Estimates for ideal, clean interfaces

Q: What does estimated r2SCAN+rVV10 give for an AlTi4N3(0001)/B6P(01-12) junction (remark: this method failed a lab check: work of separation)?
A: The work of separation is 5.22 J/m^2.

Task: estimate the estimated r2SCAN+rVV10 result for a Pd7Se4(010)/FeB(001) junction.
Answer: work of separation 2.75 J/m^2

Q: What does estimated r2SCAN+rVV10 give for P6/mmm YCu5(10-10) on Pmn21 Ag3AsS4(010) (remark: this method failed a lab check: work of separation)?
A: The work of separation is 2.51 J/m^2.

Task: estimate the estimated r2SCAN+rVV10 result for a MnSb(10-10)/KH(100) junction (remark: this method failed a lab check: work of separation).
Answer: work of separation 0.46 J/m^2

Q: What does estimated r2SCAN+rVV10 give for a CaZnF4(101)/CaF2(111) junction?
A: The work of separation is 0.74 J/m^2.

Q: What does estimated r2SCAN+rVV10 give for a Pt(110)/ErAs(100) junction?
A: The work of separation is 3.38 J/m^2.

Q: What does estimated r2SCAN+rVV10 give for R3m BaTiO3(11-20) on I4/mmm K2HgO2(001)?
A: The work of separation is 0.35 J/m^2.

Q: What does estimated r2SCAN+rVV10 give for Pm-3m HoMg(100) on Fm-3m NiO(100) (remark: this method failed a lab check: work of separation)?
A: The work of separation is 2.04 J/m^2.